At the ML-r2SCAN+rVV10 with HSE06 band edges level, a Ta(110)/Ba2ZnN2(001) stack (remark: this method failed a lab check) shows a φBn of 0.6 eV.

At the ML-r2SCAN+rVV10 with HSE06 band edges level, a Ni2Si(100)/RbI(100) stack (remark: this method failed a lab check) shows a φBn of 1.7 eV.

At the ML-r2SCAN+rVV10 with HSE06 band edges level, a HoMg(100)/PdSe(001) stack (remark: this method failed a lab check; 4f levels left out) shows a φBn of 0.1 eV.

According to ML-r2SCAN+rVV10 with HSE06 band edges, a FePt(001)/KLaO2(10-14) stack (remark: this method failed a lab check) has a φBn of 1.7 eV.

According to ML-r2SCAN+rVV10 with HSE06 band edges, a Na(100)/LiI(100) stack (remark: this method failed a lab check) has a φBn of 1.1 eV.

According to ML-r2SCAN+rVV10 with HSE06 band edges, a PdTe2(0001)/SiC2N4(100) stack (remark: this method failed a lab check) has a φBn of 3.4 eV.

According to ML-r2SCAN+rVV10 with HSE06 band edges, a Sn(110)/Bi2Te2Se(0001) stack (remark: this method failed a lab check) has a φBn of -0.7 eV.

According to ML-r2SCAN+rVV10 with HSE06 band edges, I41/amd Mo2N(101) on P-4m2 InGaP2(112) [zincblende (110)] (remark: this method failed a lab check) has a φBn of 1.0 eV.

According to ML-r2SCAN+rVV10 with HSE06 band edges, a Th(100)/BaF2(111) stack, fit 2 (remark: this method failed a lab check) has a φBn of 1.6 eV.

At the ML-r2SCAN+rVV10 with HSE06 band edges level, Pm-3m PrB6(111) on C2/m Ga2O3(100) (remark: this method failed a lab check; 4f levels left out) shows a φBn of 0.1 eV.

According to ML-r2SCAN+rVV10 with HSE06 band edges, Pnnm CrB4(101) on Ia-3 Ga2O3(100) (remark: this method failed a lab check) has a φBn of 0.5 eV.

At the ML-r2SCAN+rVV10 with HSE06 band edges level, a SrMg(110)/Ca2Ga2O5(110) stack (remark: this method failed a lab check) shows a φBn of 0.4 eV.